Calculated results with some random noise added

An Y–Zr defect pair (Y_{Hf}–Zr_{Hf}) in m-HfO2 was studied in approximate HSE06 (remark: the host may rearrange around Y_Hf(+1)), where its binding energy of the complex (Fermi level at the host's own trapped hole's level, positive means attraction) equals -0.25 eV.
Within approximate HSE06, a Sc–Ga defect pair (Sc_{Ga}–Ga_{i}) in GaN (remark: the host may rearrange around Sc_Ga–Ga_i(-1)) is found to have a binding energy of the complex (Sc_{Ga} (q = 0) + Ga_{i} (q = +1) + 2 e⁻ -> (Sc_{Ga}-Ga_{i}) (q = -1), positive means attraction) of 0.69 eV.